Machine-learning estimates, not calculations

Q: What does surrogate r²SCAN+rVV10 give for Co2MnGa (111) [Fm-3m] covered by Pd (111) [Fm-3m]?
A: The W_sep is 4.5 J/m2.

Q: What does surrogate r²SCAN+rVV10 give for LiH (100) [Fm-3m] covered by TaB2 (10-11) [P6/mmm] (remark: this method failed a lab check: work of separation)?
A: The W_sep is 1.4 J/m2.

Task: estimate the surrogate r²SCAN+rVV10 result for TiS2 (0001) [P-3m1] covered by Sr2Nb5O9 (001) [P4/mmm] (remark: this method failed a lab check: work of separation).
Answer: W_sep 1.6 J/m2

Task: estimate the surrogate r²SCAN+rVV10 result for P-6m2 WN(10-10) on Fm-3m NaCl(100) (remark: this method failed a lab check: work of separation).
Answer: W_sep 0.2 J/m2

Q: What does surrogate r²SCAN+rVV10 give for P-3m1 Ta2C(0001) on P63mc AlN(0001)B (remark: this method failed a lab check: work of separation)?
A: The W_sep is 4.4 J/m2.

Q: What does surrogate r²SCAN+rVV10 give for Ir (001) on top of NbSi2 (0001) (remark: this method has passed no lab check, and failed one on pairs that react)?
A: The W_sep is 5.4 J/m2.

Q: What does surrogate r²SCAN+rVV10 give for HfO2 (100) [Pca2_1] covered by LaGa2 (0001) [P6/mmm] (remark: this method failed a lab check: work of separation)?
A: The W_sep is 1.8 J/m2.

Q: What does surrogate r²SCAN+rVV10 give for P63/mmc Ru(0001) on P4/mmm K2PdCl4(001) (remark: this method failed a lab check: work of separation)?
A: The W_sep is 0.3 J/m2.

Q: What does surrogate r²SCAN+rVV10 give for Zr3Ge (100) [P4_2/n] covered by TiIr3 (110) [Pm-3m]?
A: The W_sep is 5.5 J/m2.

Q: What does surrogate r²SCAN+rVV10 give for NdS2 (010) [P2_1/c] covered by BaSnO3 (100) [Pm-3m]?
A: The W_sep is 1.2 J/m2.

Q: What does surrogate r²SCAN+rVV10 give for Sr2SnS4 (010) [Ama2] covered by RbH (110) [Fm-3m]?
A: The W_sep is 0.7 J/m2.

Q: What does surrogate r²SCAN+rVV10 give for Ag2F (10-10) [P-3m1] covered by Pd4S (001) [P-42_1c]?
A: The W_sep is 1.9 J/m2.

Task: estimate the surrogate r²SCAN+rVV10 result for R-3m Ti8C5(01-12) on Imm2 Cu2SnTe3(010).
Answer: W_sep 1.7 J/m2

Q: What does surrogate r²SCAN+rVV10 give for Fm-3m Mg2Sn(110) on P213 RuSi(100)?
A: The W_sep is 2 J/m2.

Q: What does surrogate r²SCAN+rVV10 give for LaGa2 (10-12) [P6/mmm] covered by ZrGe2 (001) [Cmcm]?
A: The W_sep is 1.8 J/m2.

Task: estimate the surrogate r²SCAN+rVV10 result for ScNi2 (111) [Fd-3m] covered by Ag (110) [Fm-3m].
Answer: W_sep 2.8 J/m2